TaNb3P4O20 [#6]
functional: ML-DFT-r2SCAN
atomization energy per atom with SOC: 6.16 eV atom⁻¹

Co24OsPt23 [Cmmm]
functional: ML-DFT-r2SCAN
atomization energy per atom with SOC: 5.06 eV atom⁻¹

LiTlCl4 [#147]
functional: ML-r²SCAN+rVV10
atomization energy per atom with SOC: 2.71 eV atom⁻¹

KAgZrF6 [#149]
functional: ML-DFT-r2SCAN
atomization energy per atom with SOC: 4.84 eV atom⁻¹

Ag2PtBr6 [#148]
functional: ML-r²SCAN+rVV10
atomization energy per atom with SOC: 2.64 eV atom⁻¹

LaTi3Zn3Ni2Ru2 [#139]
functional: ML-DFT-r2SCAN
atomization energy per atom with SOC: 4.39 eV atom⁻¹

K4Na2Tl6ZnCl14 [#2]
functional: ML-r²SCAN+rVV10
atomization energy per atom with SOC: 2.95 eV atom⁻¹

Tl7S36Sn22 [#225]
functional: ML-r²SCAN+rVV10
atomization energy per atom with SOC: 3.45 eV atom⁻¹

BaAuAl3 [I4mm]
functional: ML-DFT-r2SCAN
atomization energy per atom with SOC: 3.79 eV atom⁻¹

NiPd2Si3 [#14]
functional: ML-DFT-r2SCAN
atomization energy per atom with SOC: 4.93 eV atom⁻¹

AcSiSe3 [#14]
functional: ML-r²SCAN+rVV10
atomization energy per atom with SOC: 4.76 eV atom⁻¹

Fe2HfGe [#225]
functional: ML-DFT-r2SCAN
atomization energy per atom with SOC: 4.94 eV atom⁻¹